Surrogate-model predictions

1. orthorhombic silver metagermanate (010)/rhombohedral aluminum fluoride (01$\bar{1}$2) junction: ML-r²SCAN+rVV10 W$_{sep}$ 1.05 J/m²
2. CuAl2-type dinickel boride (112)/scandium(0001) interface: ML-r²SCAN+rVV10 (remark: this method has passed no lab check, and failed one on pairs that react) W$_{sep}$ 4.26 J/m²
3. M′-fergusonite-type yttrium tantalate ($\bar{1}$11)/rhenium(0001) interface: ML-r²SCAN+rVV10 (remark: this method failed a lab check: a work of adhesion's change between two substrates) W$_{sep}$ 1.5 J/m²
4. cubic HfRu(110)/hexagonal LaGa$_2$(10$\bar{1}$2) junction: ML-r²SCAN+rVV10 W$_{sep}$ 2.57 J/m²
5. hexagonal NdGa$_2$(0001)/hexagonal tungsten diselenide (0001) junction: ML-r²SCAN+rVV10 (remark: this method failed a lab check: work of separation) W$_{sep}$ 1.11 J/m²
6. orthorhombic zirconium disilicide (010)/cubic lithium iodide (100) junction: ML-r²SCAN+rVV10 (remark: this method failed a lab check: work of separation) W$_{sep}$ 0.72 J/m²
7. Pnma ZrGe(110) on P-3m1 CaZn2As2(10-11): ML-r²SCAN+rVV10 (remark: this method failed a lab check: work of separation) W$_{sep}$ 1 J/m²
8. hexagonal tantalum disilicide (10$\bar{1}$0)/rhombohedral PdCoO$_2$(0001) junction: ML-r²SCAN+rVV10 W$_{sep}$ 5.07 J/m²